Output of a DFT surrogate (not first-principles results)

LuNbO4(010) (C2/c) covered by YCuO2(10-10) (P6_3/mmc)
functional: ML-r2SCAN+rVV10 with HSE06 band edges
conduction offset (film less substrate): 1.02 eV

TlInSe2(211) (I4/mcm) covered by Si(100) (Fd-3m)
functional: ML-r2SCAN+rVV10 with HSE06 band edges
conduction offset (film less substrate): 0.41 eV

KAlSe2(01-12) (R-3m) covered by Bi2Se3O10(100) (C2/c)
functional: ML-r2SCAN+rVV10 with HSE06 band edges
conduction offset (film less substrate): -0.58 eV

InPS4(100) (I-4) covered by BeO(10-10) (P6_3mc)
functional: ML-r2SCAN+rVV10 with HSE06 band edges
conduction offset (film less substrate): 5.10 eV

Pnma SrH2(011) on F-43m BeTe(100)
functional: ML-r2SCAN+rVV10 with HSE06 band edges
conduction offset (film less substrate): -0.19 eV

BaO2(110) (I4/mmm) covered by ScNiSb(100) (F-43m), fit 3
functional: ML-r2SCAN+rVV10 with HSE06 band edges
conduction offset (film less substrate): -0.52 eV

Ga2O3(100) (C2/m) covered by GaO2H(100) (Pnma), fit 2
functional: ML-r2SCAN+rVV10 with HSE06 band edges
conduction offset (film less substrate): 0.44 eV

BaAu2P4(001) (Fddd) covered by LiZnN(110) (F-43m)
functional: ML-r2SCAN+rVV10 with HSE06 band edges
conduction offset (film less substrate): 0.53 eV

BaZrO3(110) (Pm-3m) covered by SrF2(111) (Fm-3m)
functional: ML-r2SCAN+rVV10 with HSE06 band edges
conduction offset (film less substrate): 1.44 eV

BaF2(111) (Fm-3m) covered by Ba2ZnAs2(110) (Ibam)
functional: ML-r2SCAN+rVV10 with HSE06 band edges
conduction offset (film less substrate): -1.11 eV

Sr3P2O8(01-12) (R-3m) covered by WSe2(0001) (P6_3/mmc)
functional: ML-r2SCAN+rVV10 with HSE06 band edges
conduction offset (film less substrate): -3.87 eV

Pm-3m RbAu(110) on Aem2 Bi2TeO5(100)
functional: ML-r2SCAN+rVV10 with HSE06 band edges
conduction offset (film less substrate): -0.28 eV